zinc(II) oxide [P63mc], substitutional F impurity at the O site (F_O) | an ML model of the study of a defect (r2SCAN, against HSE06's band edges) (remark: further charges may be stable) | defect's formation energy in mid-gap, under the growth that favours it: -0.74 eV
MoW3Nb3LaS14 [P-6], substitutional Tb impurity at the La site (Tb_La), in the growth that favours it most | ML-r2SCAN+rVV10 with HSE06 band edges (remark: further charges may be stable) | formation energy with Fermi level in mid gap: 0.15 eV
ZrS3 [P21/m], N on S's site, in the growth that favours it most | ML-r2SCAN+rVV10 with HSE06 band edges (remark: further charges may be stable) | formation energy with Fermi level in mid gap: 2.52 eV
GeAs2Se4 [R-3m], substitutional Sn impurity at the As site (Sn_As) | an ML model of the study of a defect (r2SCAN+rVV10, against HSE06's band edges) (remark: further charges may be stable) | defect's formation energy in mid-gap, under the growth that favours it: -0.03 eV
silver indium diselenide [I-42d], vacant In site (Va_In), in the growth that favours it most | ML-r2SCAN+rVV10 with HSE06 band edges (remark: further charges may be stable) | formation energy with Fermi level in mid gap: 2.14 eV
CaAs2O6 [P-31m], C on O's site, in the growth that favours it most | ML-r2SCAN with HSE06 band edges (remark: further charges may be stable) | formation energy with Fermi level in mid gap: 6.12 eV
YPSe3S [P-1], F on Se's site, in the growth that favours it most | ML-r2SCAN+rVV10 with HSE06 band edges (remark: further charges may be stable) | formation energy with Fermi level in mid gap: 1.34 eV
TeSe5 [C2], substitutional P impurity at the Se site (P_Se), in the growth that favours it most | ML-r2SCAN+rVV10 with HSE06 band edges (remark: further charges may be stable) | formation energy with Fermi level in mid gap: 0.77 eV
MgZn7O8 (magnesium zinc oxide) [F-43m], Zn self-interstitial (Zn_i), in the growth that favours it most | ML-r2SCAN with HSE06 band edges (remark: further charges may be stable) | formation energy with Fermi level in mid gap: 0.78 eV
MgCd3Te4 [P-43m], interstitial H | an ML model of the study of a defect (r2SCAN+rVV10, against HSE06's band edges) (remark: further charges may be stable) | defect's formation energy in mid-gap, under the growth that favours it: 2.05 eV
Sr2CaP2 (strontium calcium phosphide) [Cmc21], substitutional Si impurity at the P site (Si_P) | an ML model of the study of a defect (r2SCAN, against HSE06's band edges) (remark: further charges may be stable) | defect's formation energy in mid-gap, under the growth that favours it: 1.26 eV
Na4PbO4 [P-1], Pr on Pb's site, in the growth that favours it most | ML-r2SCAN with HSE06 band edges (remark: further charges may be stable) | formation energy with Fermi level in mid gap: 1.51 eV